Approximate values from a learned model for possibly hypothetical materials:

## BaTiSi3O9(0001)/ZnAl2S4(111)
ML-r²SCAN+rVV10 with HSE06 band edges results
conduction band offset (BaTiSi3O9 relative to ZnAl2S4): -0.36 eV

## Fm-3m K2Te(110) on F-43m ZnTe(110)
ML-r²SCAN+rVV10 with HSE06 band edges results
conduction band offset (K2Te relative to ZnTe): -0.11 eV

## NaBr(100)/CuBS2(103), fit 2
ML-r²SCAN+rVV10 with HSE06 band edges results
conduction band offset (NaBr relative to CuBS2): 0.99 eV

## MnF2(100)/ilmenite-type CaSnO3(10-14)
ML-r²SCAN+rVV10 with HSE06 band edges results
conduction band offset (MnF2 relative to CaSnO3): 1.10 eV

## ZrSe3(001)/GdScO3(100)
ML-r²SCAN+rVV10 with HSE06 band edges results
remark: 4f levels left out
conduction band offset (ZrSe3 relative to GdScO3): -4.32 eV

## KPrO2(0001)/BaO(100)
ML-r²SCAN+rVV10 with HSE06 band edges results
remark: 4f levels left out
conduction band offset (KPrO2 relative to BaO): 2.65 eV

## BaZrO3(110)/BPO4(100)
ML-r²SCAN+rVV10 with HSE06 band edges results
conduction band offset (BaZrO3 relative to BPO4): -2.71 eV

## RuSi(100)/SrCaSn(001)
ML-r²SCAN+rVV10 with HSE06 band edges results
conduction band offset (RuSi relative to SrCaSn): -0.18 eV